Values estimated by a neural network for real and hypothetical materials:

- Sc4TiSe5 (scandium titanium selenide) [I4/mmm]: ML-r2SCAN absorption of a small sphere in water (400 to 700 nm) 31.1 μm²/μm³